1. MgZnBeO3 (space group P61), (10-11) surface: ML-DFT (r2SCAN) height of occupied surface states above the valence-band maximum (VBM) 0.327 eV